Rough figures, taken from calculations and perturbed at random

approximate HSE06 predicts that Ca on Hf's site next to Sr on Hf's site in monoclinic HfO2 [P21/c] (remark: the host may rearrange around Ca_Hf–Sr_Hf(-2)) has a (-2/-4) level relative to the valence band maximum of 1.71 eV.

approximate r2SCAN gives migration of the vanadium interstitial in α-quartz SiO2 (q=+2, unpaired electrons: 3) a migration energy along [0 0 1] of 0.87 eV.

approximate HSE06 gives the (Mg_Hf + Va_O) complex in ordered Hf0.5Zr0.5O2 [Pc] (ordered alloy) a binding energy (isolated defects minus complex) for Mg_Hf (q = -2) + Va_O (q = +1) → (Mg_Hf–Va_O) (q = -1) of 0.8 eV.

approximate HSE06 predicts that the (Ge_Si + O_i) complex in 4H-SiC [P6_3mc] has a binding energy (isolated defects minus complex) for p-type limit, E_F = E_v of -0.49 eV.

approximate HSE06 predicts that the (Ca_Zr + La_Zr) complex in monoclinic ZrO2 (remark: the host may rearrange around Ca_Zr–La_Zr(-1); the host may rearrange around Ca_Zr(0)) has a binding energy (isolated defects minus complex) for Ca_Zr (q = 0) + La_Zr (q = -1) → (Ca_Zr–La_Zr) (q = -1) of 0.66 eV.

approximate HSE06 predicts that the (S_Si + Sn_Si) complex in Si has a binding energy (isolated defects minus complex) for S_Si (q = +1) + Sn_Si (q = 0) → (S_Si–Sn_Si) (q = +1) of 0.26 eV.

approximate HSE06 gives the (O_N + Va_N) complex in GaN a (+4/+2) level relative to the valence band maximum of 0.27 eV.

approximate HSE06 gives the (Ga_Al + N_O) complex in theta-Al2O3 an acceptor ionization energy (0/-1) of 2.86 eV.

approximate HSE06 gives S migration by the vacancy mechanism in La2O3 [P-3m1] (hexagonal, on O's site, paired with a vacancy of O, charge 0) (remark: At the highest saddle the closed shell isn't the lowest electronic state; In r2SCAN a state with 2 unpaired electrons is lower at the lowest form or the saddle, and no path was calculated in it) a migration barrier in the (0 0 1) plane of 2.98 eV.

approximate HSE06 gives the (Zr_Ga + Va_Ga) complex in beta-Ga2O3 [C2/m] (remark: the host may rearrange around Zr_Ga–v_Ga(+1); Zr_Ga–v_Ga can rearrange into a lower defect) a donor ionization energy (+1/0) of 2.2 eV.